Estimates, from a fitted model

ML-estimated bulk modulus B [GPa]:
NaSc0.99Cr0.01SiS4: 39.3
Ti3Sn7: 91
Rb2Co2Sb2S4O15: 32.0
Fe5Si2: 179
DyZn6P9S28: 21.1
MnGeAu2: 109
Zr2Ti4O (Fd-3m): 134
NaMg4H9: 41.5
TbWC2: 211
Pb3F5 (P4/mmm): 52
Ni2Mo3C0.71N0.29: 329
MnOsO4: 159
Ir5V4: 277
Pr5Ge2Sn5: 62
W13O20: 276
KSb2Pt2 (I4/mmm): 62
ordered TiSi0.5Sn0.5: 119
Na2CS3: 19.4
Ga13N2 (R-3m): 68
HgSe0.44S0.56: 56
FeNi2H6: 130
La1.92Ce0.08Si2.946 (I-43d): 78
Ba0.04Sr0.96CO3: 61
Ba0.42Ni4Sb9.04Sn2.96: 78
CaNi2Rh9: 208
Dy0.4La0.6: 32.7
Ba2Sb2O7: 131
NdZnCu4: 101
Ag2Ir0.98Ru0.02S3: 75
Ga1.9Al0.1O3: 186
I2O7: 28.2
Al2O2Se: 93